Approximate values from a learned model (not first-principles results):

ML-r2SCAN+U predicts that Ti$_{7}$TcO$_{16}$ (P$\bar{1}$) (at T = 300 K) has a κ$_{ph}$ of 6.0 W m-1 K-1.
ML-r²SCAN gives Fr$_{2}$ZrTe$_{3}$O$_{12}$ (R$\bar{3}$m) an integrated IR intensity (strongest peak) of 4988 km/mol.